{"formula": "CoIrLa", "sg": "Imma, #74", "xc": "ML-r2SCAN", "reflectance (550 nm) [%]": 56.0}